BaxPb1−xSnO3 (x = 0.5)/CaSnO3 heterostructure, pseudomorphic on Ba0.5Pb0.5ZrO3(001) by an ML model of a dielectric-dependent hybrid + spin-orbit coupling (remark: this method failed a lab check) => valence band offset ΔE_v (positive if lower in the second layer) 0.58 eV
amorphous Ga34.6Ti7.6O39.3N18.5 by an ML model of a learned potential => ρ 4.48 g/cc
scandium zirconium cobalt selenide (Sc3Zr3CoSe2) in P-62m by ML-r2SCAN => formation energy per atom -0.84 eV atom⁻¹
calcium cadmium molybdenum nitride (Ca3Cd2Mo2N5) in R3m by ML-r2SCAN => average linear thermal expansion coefficient at 300 K 10.4 10⁻⁶/K
P63/mmc Be(0001) on R-3m B6P(10-11) by ML-r2SCAN+rVV10 with HSE06 band edges (remark: this method failed a lab check) => Schottky barrier Φ_n 1.21 eV
Ti3Sn in Fm-3m by ML-r2SCAN => electrical resistivity at 300 K 79 μΩ cm
ZrOs on amorphous HfSiO4 by ML-r2SCAN (remark: a learned potential made the glass; this method failed a lab check) => metal gate effective work function 3.94 eV
amorphous Si52Al30Ta18 oxide by an ML model of a learned potential => ρ 3.25 g/cc